Crystal  Symmetry  Case  Functional  Remark  Result
C₃₅H₄  P-1, no. 2  -  ML-r²SCAN+rVV10  -  E_form 0.00 eV/atom
La2NiMnO6  P21/c  -  ML-r²SCAN  -  estimated E_gap 1.48 eV
KLaTe2  R-3m  -  ML-r²SCAN+rVV10  -  r2SCAN-BTE orientationally averaged lattice thermal conductivity at 300 K in the isotopically pure limit 2.94 W m-1 K-1
CaSO₄(001) (Cmcm)/GaP(110) (F-43m) junction  -  -  ML-r²SCAN+rVV10 with HSE06 band edges  -  valence band offset ΔEv (positive if lower in GaP) -3.20 eV
BaZrO3/Ca0.5Pb0.5HfO3 on Ba0.5Sr0.5Hf0.25Sn0.75O3(001)  -  -  an ML model of a dielectric-dependent hybrid with spin–orbit coupling  this method failed a lab check  valence band offset ΔEv (positive if lower in Ca₀.₅Pb₀.₅HfO₃) -1.39 eV
CaF₂(111) (Fm-3m)/InP(111)A (F-43m) junction, lattice match 2  -  -  ML-r²SCAN+rVV10 with HSE06 band edges  -  valence band offset ΔEv (positive if lower in InP) -5.51 eV
K2Tl4CrGaF12  P2  -  ML-r²SCAN+U and HSE06  -  total (electronic + ionic) dielectric constant 14.8
MgCdAgAu2S2F7  P1  (10-1) surface  ML-r²SCAN  -  ionisation energy 6.45 eV